A fitted model's guesses for known or invented materials.

When Mn₄Sc₅Sn (P4/mmm) is calculated with ML-DFT-r2SCAN, the smallest principal value of unscreened ħω_p is 1.61 eV.

We ran ML-r²SCAN with HSE06 band edges on a Be atom occupying a Ga lattice site in AsGa (F-43m) (in the growth that favours it most) (remark: further charges may be stable) and found that its E_form at the VBM (q = 0) is 0.58 eV.

We ran ML-DFT-r2SCAN on Al3Cr4ThO12 (P42nm) and found that its paramagnetic Curie–Weiss temperature is -141 K.

We ran ML-DFT-r2SCAN on Mn₃P₄Ru₃Zn (P-6m2) and found that its reflectance at a wavelength of 633 nm is 51.5 %.